ML estimates (not first-principles results)

formula; functional; remark; result
amorphous La0.8Hf0.2O1.6 on GaN; ML-r²SCAN with hybrid band edges; "a learned potential made the glass; this method failed a lab check"; conduction band offset (CBO, La₀.₈Hf₀.₂O₁.₆ relative to GaN) 1.79 eV
a-Hf₀.₉La₀.₁O₁.₉₅/AlGaAs₂; ML-r²SCAN with hybrid band edges; "a learned potential made the glass; this method failed a lab check"; conduction band offset (CBO, Hf₀.₉La₀.₁O₁.₉₅ relative to AlGaAs₂) 1.35 eV
amorphous Ta0.8Si0.2O1.75N0.44 on 4H-SiC; ML-r²SCAN with hybrid band edges; "a learned potential made the glass; this method failed a lab check"; conduction band offset (CBO, Ta₀.₈Si₀.₂O₁.₇₅N₀.₄₄ relative to 4H-SiC) 0.14 eV
amorphous Ba0.6Si0.4O1.2N0.13 on AlGaAs2; ML-r²SCAN with hybrid band edges; "a learned potential made the glass; this method failed a lab check"; conduction band offset (CBO, Ba₀.₆Si₀.₄O₁.₂N₀.₁₃ relative to AlGaAs₂) 1.33 eV
a-GeO₂/GaN; ML-r²SCAN with hybrid band edges; "a learned potential made the glass; this method failed a lab check"; conduction band offset (CBO, GeO₂ relative to GaN) 0.94 eV
amorphous Be0.9Hf0.1O1.1 on In2AsP; ML-r²SCAN with hybrid band edges; "a learned potential made the glass; this method failed a lab check"; conduction band offset (CBO, Be₀.₉Hf₀.₁O₁.₁ relative to In₂AsP) 4.03 eV
a-Y₂O₃/InAs; ML-r²SCAN with hybrid band edges; "a learned potential made the glass; this method failed a lab check"; conduction band offset (CBO, Y₂O₃ relative to InAs) 3.05 eV
amorphous InDyO3 on GaN; ML-r²SCAN with hybrid band edges; "a learned potential made the glass; this method failed a lab check; 4f levels left out"; conduction band offset (CBO, InDyO₃ relative to GaN) -0.54 eV
a-Al₀.₉Zn₀.₁O₁.₄₅/InGaSb₂; ML-r²SCAN with hybrid band edges; "a learned potential made the glass; this method failed a lab check"; conduction band offset (CBO, Al₀.₉Zn₀.₁O₁.₄₅ relative to InGaSb₂) 2.76 eV
a-Si₀.₆Ge₀.₄O₂/1L MoS₂; ML-r²SCAN with hybrid band edges; "a learned potential made the glass; this method failed a lab check"; conduction band offset (CBO, Si₀.₆Ge₀.₄O₂ relative to MoS₂) 2.11 eV
a-Nd₂Zr₂O₇/1L WSe₂; ML-r²SCAN with hybrid band edges; "a learned potential made the glass; this method failed a lab check; 4f levels left out"; conduction band offset (CBO, Nd₂Zr₂O₇ relative to WSe₂) 2.39 eV
a-Pr₀.₉Zn₀.₁O₁.₄₅/Si; ML-r²SCAN with hybrid band edges; "a learned potential made the glass; this method failed a lab check; 4f levels left out"; conduction band offset (CBO, Pr₀.₉Zn₀.₁O₁.₄₅ relative to Si) 1.56 eV
a-SiO₁.₄₅N₀.₃₆/1L WS₂; ML-r²SCAN with hybrid band edges; "a learned potential made the glass; this method failed a lab check"; conduction band offset (CBO, Si₁O₁.₄₅N₀.₃₆ relative to WS₂) 2.49 eV
a-Sn₀.₆Ta₀.₄O₂.₂/GaN; ML-r²SCAN with hybrid band edges; "a learned potential made the glass; this method failed a lab check"; conduction band offset (CBO, Sn₀.₆Ta₀.₄O₂.₂ relative to GaN) 0.03 eV
amorphous B2O3 on InP; ML-r²SCAN with hybrid band edges; "a learned potential made the glass; this method failed a lab check"; conduction band offset (CBO, B₂O₃ relative to InP) 5.00 eV
amorphous Sn0.8B0.2O1.9 on GaN; ML-r²SCAN with hybrid band edges; "a learned potential made the glass; this method failed a lab check"; conduction band offset (CBO, Sn₀.₈B₀.₂O₁.₉ relative to GaN) -0.81 eV